{"compound": "P6/mmm VB2(10-11) on P4/mmm TiAl(101)", "method": "ML-r2SCAN+rVV10", "remark": "this method failed a lab check", "work of separation [J/m²]": 3.97}
{"compound": "AgSbS", "space_group": "#62", "system": "(1 0 0)-oriented surface", "method": "ML-DFT-r2SCAN", "surface energy [J/m²]": 0.24}
{"compound": "Ru(0001) on top of YF3(111) (β-YF3 structure)", "method": "ML-r2SCAN+rVV10 with HSE06 band edges", "electron barrier [eV]": 4.17}
{"compound": "ZnxMg1−xS (x = 0.0625)/Al0.75Ga0.25As0.875P0.125 heterostructure, pseudomorphic on Zn0.875Cd0.125Se(001)", "method": "ML-HSE06 with spin–orbit coupling", "remark": "this method failed a lab check", "hole barrier from the first layer into the second [eV]": -2.11}
{"compound": "C in the Ru matrix (T = 850 K)", "method": "ML-DFT-r2SCAN", "free energy of segregation to grain boundaries [eV]": -1.04}
{"compound": "BaAl2Se4", "space_group": "#12", "system": "(1 1 -2)-oriented surface", "method": "ML-r2SCAN+rVV10", "ionization potential [eV]": 5.68}
{"compound": "BAu3O6", "space_group": "#12", "method": "ML-DFT-r2SCAN", "mean electron effective mass [electron masses]": 1.23}
{"compound": "BiTi on amorphous HfSiO4", "method": "ML-DFT-r2SCAN", "remark": "a learned potential made the glass; this method failed a lab check", "effective work function [eV]": 4.26}
{"compound": "SrO2", "space_group": "Pnma", "method": "ML-DFT-r2SCAN", "electronic permittivity": 3.01}
{"compound": "AgMg(110) on top of GeO2(110) (rutile structure)", "method": "ML-r2SCAN+rVV10 with HSE06 band edges", "electron barrier [eV]": 0.43}
{"compound": "Nd7CeRu8O24", "space_group": "#6", "system": "neutral O-site vacancy, O-rich", "method": "ML-DFT-r2SCAN", "formation energy [eV]": 4.13}
{"compound": "HfVS4", "space_group": "C2/m", "method": "ML-r2SCAN+rVV10", "bulk modulus [GPa]": 38.9}